Learned estimates of DFT results for materials that may not exist:

Task: estimate the ML-DFT (r2SCAN) result for largely disordered HfPt on an amorphous alumina substrate (remark: a learned potential made the glass).
Answer: unrelaxed work of adhesion 3.8 J/m²

Q: What does ML-DFT (r2SCAN) give for Ba$_{3}$Ta on an amorphous hafnium oxide substrate, with 2 interfacial O atoms per nm² (remark: a learned potential made the glass)?
A: The unrelaxed work of adhesion is 2.7 J/m².